Approximate values from a learned model for materials that may not exist (not calculations):

When As2SO6(001) [P21212] covered by Ag(111) [Fm-3m] is calculated with ML-r2SCAN+rVV10 with HSE06 band edges (remark: this method failed a lab check), the electron Schottky barrier is 1.83 eV. When Fm-3m NiSi2(111) on R-3m SnSb2Te4(0001), fit 2 is calculated with ML-r2SCAN+rVV10 with HSE06 band edges (remark: this method failed a lab check), the electron Schottky barrier is -0.18 eV. We ran ML-r2SCAN+rVV10 with HSE06 band edges on Bi2O2Se(103) [I4/mmm] covered by ScPt(110) [Pm-3m] (remark: this method failed a lab check) and found that its electron Schottky barrier is -0.53 eV. We ran ML-r2SCAN+rVV10 with HSE06 band edges on Sr4As2O(001) [I4/mmm] covered by BaAg5(0001) [P6/mmm] (remark: this method failed a lab check) and found that its electron Schottky barrier is 0.54 eV. We ran ML-r2SCAN+rVV10 with HSE06 band edges on CaMg2N2(0001) [P-3m1] covered by Ti2InN(0001) [P63/mmc] (remark: this method failed a lab check) and found that its electron Schottky barrier is 1.92 eV. When Mg3Sb2(10-11) [P-3m1] covered by In(110) [I4/mmm] is calculated with ML-r2SCAN+rVV10 with HSE06 band edges (remark: this method failed a lab check), the electron Schottky barrier is 0.30 eV. We ran ML-r2SCAN+rVV10 with HSE06 band edges on CaTiO3(010) [Pnma] covered by WN(10-10) [P-6m2] (remark: this method failed a lab check) and found that its electron Schottky barrier is 0.43 eV. We ran ML-r2SCAN+rVV10 with HSE06 band edges on LaRhO3(110) [Pnma] covered by TiIr3(110) [Pm-3m] (remark: this method failed a lab check) and found that its electron Schottky barrier is 0.84 eV. We ran ML-r2SCAN+rVV10 with HSE06 band edges on Ba3As2O8(0001) [R-3m] covered by Pd2Si(0001) [P-62m] (remark: this method failed a lab check) and found that its electron Schottky barrier is 2.57 eV. We ran ML-r2SCAN+rVV10 with HSE06 band edges on Er2O2Se(01-11) [P-3m1] covered by Ru(10-10) [P63/mmc] (remark: this method failed a lab check; 4f levels left out) and found that its electron Schottky barrier is 1.50 eV. When CdZnTe2(100) [P-4m2] [zincblende (110)] covered by MnIr(110) [P4/mmm] is calculated with ML-r2SCAN+rVV10 with HSE06 band edges (remark: this method failed a lab check), the electron Schottky barrier is 0.39 eV. When SrSnO3(010) [Pnma] covered by Co2MnSi(110) [Fm-3m] is calculated with ML-r2SCAN+rVV10 with HSE06 band edges (remark: this method failed a lab check), the electron Schottky barrier is 0.66 eV. We ran ML-r2SCAN+rVV10 with HSE06 band edges on BaSi2O5(100) [Pnma] covered by Co2AlSi2(11-20) [P-3m1] (remark: this method failed a lab check) and found that its electron Schottky barrier is 3.99 eV. When SrCaSi(001) [Pnma] covered by ZrAl3(001) [I4/mmm], coincidence cell 2 is calculated with ML-r2SCAN+rVV10 with HSE06 band edges (remark: this method failed a lab check), the electron Schottky barrier is 0.42 eV. When I41md TaAs(101) on P21/m HfS3(001) is calculated with ML-r2SCAN+rVV10 with HSE06 band edges (remark: this method failed a lab check), the electron Schottky barrier is 0.25 eV. When ZnGa2O4(100) [Fd-3m] covered by W(110) [Im-3m] is calculated with ML-r2SCAN+rVV10 with HSE06 band edges (remark: this method failed a lab check), the electron Schottky barrier is 0.54 eV.